ML estimates for possibly hypothetical materials (not simulated directly)

formula & functional & remark & electron barrier [eV] \\
\hline
MgCu2-type YNi$_2$(110)/cubic BAs(110) & ML-r2SCAN+rVV10 with HSE06 band edges & this method failed a lab check & 1.3 \\
Fm-3m ZrB12(111) on R-3m Ba3P2O8(0001) & ML-r2SCAN+rVV10 with HSE06 band edges & this method failed a lab check & 3.8 \\
hexagonal SrPd$_5$(0001)/hexagonal MgTe(10$\bar{1}$0), lattice match 3 & ML-r2SCAN+rVV10 with HSE06 band edges & this method failed a lab check & 1.7 \\
Fm-3m Pt(111) on Fm-3m BaO(100) & ML-r2SCAN+rVV10 with HSE06 band edges & this method failed a lab check & 1.6 \\
ζ-Fe2N-type W$_2$C(111)/tetragonal GeO$_2$(100) & ML-r2SCAN+rVV10 with HSE06 band edges & this method failed a lab check & 0.1 \\
tetragonal Sr$_2$Nb$_5$O$_9$(001)/orthorhombic ScAlO$_3$(110) & ML-r2SCAN+rVV10 with HSE06 band edges & this method failed a lab check & 2.4 \\
face-centered cubic Pt(110)/hexagonal YCuO$_2$(10$\bar{1}$0) & ML-r2SCAN+rVV10 with HSE06 band edges & this method failed a lab check & 2.5 \\
R32 Ni3Se2(10-11) on C2/c Y2SiO5(20-1) & ML-r2SCAN+rVV10 with HSE06 band edges & this method failed a lab check & 3.1 \\
bcc Cr(110)/tetragonal LaCuOS(102) & ML-r2SCAN+rVV10 with HSE06 band edges & this method failed a lab check & 1.2 \\
B2 PrHg(110)/orthorhombic InS(100) & ML-r2SCAN+rVV10 with HSE06 band edges & this method failed a lab check; 4f levels left out & 0.0 \\
Pm-3m CoAl(110) on Fm-3m SnTe(100), fit 3 & ML-r2SCAN+rVV10 with HSE06 band edges & this method failed a lab check & 0.3 \\
hexagonal close-packed Lu(0001)/trigonal La$_2$O$_2$S(0001) & ML-r2SCAN+rVV10 with HSE06 band edges & this method failed a lab check & 0.5 \\
face-centered cubic Au(111)/tetragonal Ba$_4$As$_2$O(001) & ML-r2SCAN+rVV10 with HSE06 band edges & this method failed a lab check & 0.6 \\
cubic V$_3$Si(110)/rhombohedral Sb$_2$TeSe$_2$(0001) & ML-r2SCAN+rVV10 with HSE06 band edges & this method failed a lab check & 0.0 \\
orthorhombic HfSi(001)/orthorhombic perovskite KNbO$_3$(100) & ML-r2SCAN+rVV10 with HSE06 band edges & this method failed a lab check & -0.1 \\
Cmcm Zr3AlN(001) on F-43m CdTe(110) & ML-r2SCAN+rVV10 with HSE06 band edges & this method failed a lab check & 0.0 \\
cubic TiN(100)/orthorhombic OsP$_2$(101) & ML-r2SCAN+rVV10 with HSE06 band edges & this method failed a lab check & 0.8 \\
Fm-3m Al(100) on Pbcn Rh2S3(010) & ML-r2SCAN+rVV10 with HSE06 band edges & this method failed a lab check & 0.4 \\
TaN(10$\bar{1}$0) (P$\bar{6}$2m)/tetragonal NiSi$_3$P$_4$(102) & ML-r2SCAN+rVV10 with HSE06 band edges & this method failed a lab check & 0.5 \\
cubic RhSi(111)/tetragonal SrHBr(001) & ML-r2SCAN+rVV10 with HSE06 band edges & this method failed a lab check & 2.0 \\
3C-Ag(100)/orthorhombic InGaN$_2$(100) [wurtzite (11-20)] & ML-r2SCAN+rVV10 with HSE06 band edges & this method failed a lab check & 0.3 \\
hexagonal NiSb(10$\bar{1}$0)/cubic BaS(100) & ML-r2SCAN+rVV10 with HSE06 band edges & this method failed a lab check & 1.6 \\
orthorhombic Pd$_3$S(001)/trigonal La$_2$O$_2$S(0001) & ML-r2SCAN+rVV10 with HSE06 band edges & this method failed a lab check & 2.2 \\
hexagonal Re(10$\bar{1}$0)/cubic AlAs(100) & ML-r2SCAN+rVV10 with HSE06 band edges & this method failed a lab check & 1.2 \\